# Machine-learning estimates for materials that may not exist (not calculations)

## CsMnRhCl6 (space group #164)
ML-r2SCAN+U+rVV10 results
electron effective mass: 7.7 m₀

## Ba21CoSe29 (space group C2/m)
ML-r²SCAN results
compression modulus: 33.9 GPa

## MgHfZrCN2 (space group #156), (0001)-oriented surface
ML-r2SCAN+rVV10 results
E_vac − E_F: 2.79 eV

## Ta4Ru5Rh (space group #12)
ML-r²SCAN results
formation energy per atom: -0.42 eV/atom

## Na2Zr9C6O6 (space group #12)
ML-r²SCAN results
formation energy per atom: -2.00 eV/atom

## amorphous Sn0.8La0.2O1.9 deposited on WSe2 monolayer
ML-r2SCAN with hybrid band edges results
remark: a learned potential made the glass; this method failed a lab check
electron tunneling barrier: -1.20 eV

## NbH2 on diamond(001)
ML-r²SCAN results
interfacial energy γ: 3.58 J/m²

## amorphous SiO2 with a crystalline Ta3NbC4 metal gate
ML-r²SCAN results
remark: a learned potential made the glass; this method failed a lab check
EWF: 3.99 eV

## amorphous HfO2 with a TaRh metal gate
ML-r²SCAN results
remark: a learned potential made the glass
rigid work of separation: 2.94 J/m²

## Fm-3m Cs2SnCl6(110) on I4/mmm Ca4Bi2O(001)
ML-r2SCAN+rVV10 results
remark: this method failed a lab check
interface separation energy: 0.44 J/m²

## ZnMoZr2N2 (space group #194), neutral N vacancy defect, μ_N at the N-rich limit
ML-r²SCAN results
ΔE_f: 3.34 eV

## NiSi2(110)–SnSe monolayer interface
ML-r2SCAN+rVV10 with HSE06 band edges results
remark: this method failed a lab check
n-type Schottky barrier height: 0.92 eV